# Predictions of a model fitted to DFT for possibly hypothetical materials (not simulated directly)

When Ga (010) in contact with Al<sub>2</sub>O<sub>3</sub> (100) (β-gallia structure) is calculated with ML-r²SCAN+rVV10 with HSE06 band edges, the electron barrier is 3.3 eV.
When the (102) surface plane of Bi<sub>3</sub>PdIn<sub>2</sub> (space group Pnma, #62) is calculated with ML-DFT (r2SCAN), the work function is 4.1 eV.